Rough figures, taken from calculations and perturbed at random

A Mn_i interstitial in silicon was studied in approximate HSE06, where its +1/0 thermodynamic level (from VBM) equals 0.61 eV.

N occupying one O site adjacent to a single H interstitial in Si2N2O (space group Cmc21) was studied in approximate HSE06, where its binding energy (positive if they attract) (N_O(-1) + H_i(+1) → N_O–H_i(0)) equals 3.36 eV.

A Si_Ge substitution beside a N atom occupying an O site in argutite (GeO2) was studied in approximate HSE06 (remark: N_O–Si_Ge(+5) may not be converged; N_O(+5) can rearrange into a lower defect; N_O(+5) may not be converged; the host may rearrange around N_O(+5)), where its energy gain upon N_O(+5) + Si_Ge(0) → N_O–Si_Ge(+5) equals 1.92 eV.

Within approximate r2SCAN, Au(i) in charge state +3 in TiO2 (space group P42/mnm) (rutile) (remark: The test that the top is a first-order saddle didn't settle) is found to have a migration barrier (along [0 0 1]) of 0.57 eV.

Within approximate HSE06, the O_As-Zn_Ga pair in zinc-blende GaAs (space group F-43m) (remark: the host may rearrange around O_As–Zn_Ga(-2); at or just beyond a band edge in HSE06) is found to have a transition level above valence band (0/-2) of 1.64 eV.

Within approximate HSE06, interstitial O immediately neighbouring Nb at a site normally held by Zr in m-ZrO2 (remark: Nb_Zr–O_i(+1) is lower with its parts further apart) is found to have a stabilization energy of the pair in Nb_Zr(+1) + O_i(0) → Nb_Zr–O_i(+1) of -0.35 eV.

A complex of a Zn atom occupying an In site and a vacant P site in cubic InP (space group F-43m) was studied in approximate HSE06, where its pair binding energy (Zn_In(-1) + v_P(+3) → Zn_In–v_P(+2)) equals 1.61 eV.

The 1NN complex of the O interstitial with Zr substituting for Si in alpha-quartz SiO2 was studied in approximate HSE06, where its neutral-state association energy equals -0.1 eV.

Within approximate HSE06, Ag on Zn's site next to Al on Zn's site in cubic ZnS is found to have a binding energy (attraction positive) for Ag_Zn(0) + Al_Zn(+1) → Ag_Zn–Al_Zn(+1) of 0.58 eV.

A vanadium substitutional on Si adjacent to a Be substitutional on Si in 4H-SiC was studied in approximate HSE06 hybrid DFT, where its ε(-/2-) − E$_{v}$ equals 2.32 eV.

Ag on Zn's site next to Si on Zn's site in wurtzite ZnO (space group P63mc) was studied in approximate HSE06, where its binding energy in the neutral charge state equals 2.66 eV.

Ti_Ru bound to a nearest-neighbour Ru vacancy in Ru (space group P63/mmc) (hcp) was studied in approximate r2SCAN, where its diffusion barrier (in all three dimensions) equals 2.56 eV.

The Ti_Al-Zr_Al pair in α-Al2O3 was studied in approximate HSE06, where its binding energy of the complex formed via Ti_Al(+1) + Zr_Al(+1) → Ti_Al–Zr_Al(+2) equals -0.75 eV.

The V_Si defect as a nearest neighbour of a single H interstitial in zinc-blende SiGe (an ordered alloy) was studied in approximate HSE06, where its binding energy for all-neutral constituents equals 2.28 eV.

Within approximate HSE06, a F_i interstitial in diamond-cubic Ge is found to have a ε(+1/-1) − E_V of -0.3 eV.

Within approximate HSE06, the Cl_S-Se_S complex in 2H-MoS2 (space group P63/mmc) (remark: Cl_S–Se_S(0) has its parts in two layers) is found to have a fixed-charge binding energy for Cl_S(0) + Se_S(0) → Cl_S–Se_S(0) of 0.48 eV.

The silicon vacancy beside a Ge_Si substitution in β-Si3N4 was studied in approximate HSE06 (remark: Ge_Si–v_Si can rearrange into a lower defect), where its transition level above valence band (-1/-2) equals 1.14 eV.

C occupying one O site in the first coordination shell of one Ca atom in place of a host Hf atom in monoclinic HfO2 was studied in approximate HSE06, where its complex binding energy for total charge +2 equals 3.06 eV.

C on Ga's site next to a vacancy of Ga in wurtzite GaN (space group P63mc) was studied in approximate HSE06, where its fixed-charge binding energy (q = -2) equals 2.18 eV.

Within approximate HSE06, a single Mg atom replacing Zn next to one N atom in place of a host O atom in crystalline InGaZnO4, with Ga and Zn ordered in rows is found to have a binding energy (positive if they attract) (Fermi level at the conduction band's bottom) of -0.3 eV.

Within approximate r2SCAN, Mg(i), q = +2 in wurtzite BeO (remark: In r2SCAN a form with the displaced host atom further from the guest, or the host further rearranged, lies up to 0.2 eV below the lowest compact form) is found to have a migration barrier (within the (0 0 1) plane) of 0.74 eV.

Within approximate HSE06, Ag_i^0 in CaF2 (fluorite-type, unpaired electrons: 1) is found to have an energy barrier for diffusion (excluding formation) (in all three dimensions) of 0.84 eV.

Within approximate r2SCAN, Ge on Al moving with a neighbouring V_Al in Al (space group Fm-3m) (fcc) is found to have an activation energy for migration (in all three dimensions) of 0.75 eV.

Within approximate HSE06, Ca substituting for Al directly beside Mg on the Al sublattice in wurtzite AlN is found to have a E_B (neutral) of 0.03 eV.

Interstitial tungsten diffusion in YOF (space group R-3m) (rhombohedral, charge +6) was studied in approximate r2SCAN (remark: r2SCAN's barrier changed by -1.82 eV from the smaller supercell to the larger, so it may not be converged in the cell's size; In r2SCAN another form that isn't compact lies up to 0.2 eV below the one that the barrier counts from; In r2SCAN the search met a form with two or more host atoms on other elements' sites, 4.0 eV under the path's top; The r2SCAN search in 96 sites also met a path whose top is at only about 1.3 eV; The lowest form's or the saddle's largest moves, in the smaller cell and then in HSE06, add up to over 0.8 Å, so HSE06's value is less sure), where its migration enthalpy (within the (0 0 1) plane) equals 1.53 eV.

A nearest-neighbor pair of O in place of one C atom and Ge in place of one C atom in diamond was studied in approximate HSE06, where its binding energy when E_F lies at the valence band's top equals 2.03 eV.

N at an O site next to a Zn atom occupying an In site in bixbyite In2O3 (space group Ia-3) was studied in approximate HSE06, where its position of the +4/+3 level above the VBM equals 0.37 eV.

Within approximate HSE06, N(i)(-1) in Y3Al5O12 (garnet) is found to have a migration energy (along [1 1 -1]) of 1.14 eV.

The Ge_La-O_i complex in hexagonal La2O3 was studied in approximate HSE06 (remark: the host may rearrange around Ge_La–O_i(-3); some electrons of Ge_La–O_i(-5) may be the host's own; the host may rearrange around Ge_La–O_i(-5)), where its transition level above valence band (-3/-5) equals 5.06 eV.

Within approximate r²SCAN, vanadium migration by the vacancy mechanism in Cu (space group Fm-3m) (fcc, on Cu's site, paired with a vacancy of Cu) is found to have a migration barrier for 3D diffusion of 0.78 eV.

A missing Sb atom in zinc-blende GaSb was studied in approximate HSE06 (remark: v_Sb can rearrange into a lower defect; at or just beyond a band edge in HSE06), where its +3/+1 thermodynamic level below the CBM equals 0.89 eV.

A nearest-neighbor pair of silicon in place of one hafnium atom and a gallium atom occupying a hafnium site in HfZrO4 (space group Pc) (an ordered alloy) was studied in approximate HSE06 (remark: some electrons of Ga_Hf–Si_Hf(-3) may be the host's own), where its ε(-1/-3) − E_V equals 5.49 eV.